Estimated by a model fitted to DFT

Pm-3m CuAu3(111) on Fm-3m Co(111) / surrogate r2SCAN+rVV10 / work of separation: 3.15 J/m²
YGa$_2$ (10-11) deposited on PdGe (101) / surrogate r2SCAN+rVV10 / work of separation: 2.23 J/m²
Cmcm TaB(010) on Fm-3m InTe(111) / surrogate r2SCAN+rVV10 / work of separation: 2.98 J/m²
Pm-3m TbHg(111) on F-43m InSb(110) / surrogate r2SCAN+rVV10 (remark: this method failed a lab check: work of separation) / work of separation: 1.91 J/m²
Al(001) on N-ended Ti3AlN(001) (antiperovskite structure) / surrogate r2SCAN+rVV10 (remark: this method has passed no lab check, and failed one on pairs that react) / work of separation: 2.32 J/m²
Ag$_2$SO$_4$ (001) deposited on Cu$_2$O (111) / surrogate r2SCAN+rVV10 / work of separation: 1.41 J/m²
Fd-3m ZrW2(110) on I4/mcm W2B(101) / surrogate r2SCAN+rVV10 / work of separation: 6.91 J/m²
Pa (110) deposited on ScS (100) / surrogate r2SCAN+rVV10 / work of separation: 1.88 J/m²
Mo$_2$C (101) deposited on hexagonal NbN (10-10) / surrogate r2SCAN+rVV10 / work of separation: 3.44 J/m²
P4/mbm Mo3B2(201) on P-4m2 AlInAs2(100) [zincblende (110)] / surrogate r2SCAN+rVV10 (remark: this method failed a lab check: work of separation) / work of separation: 2.2 J/m²
Fm-3m Pt(111) on R-3 ZnPdF6(01-12) / surrogate r2SCAN+rVV10 (remark: this method failed a lab check: work of separation) / work of separation: 1.01 J/m²
Os (0001) deposited on RbSmO$_2$ (10-14) / surrogate r2SCAN+rVV10 (remark: this method failed a lab check: work of separation) / work of separation: 1.21 J/m²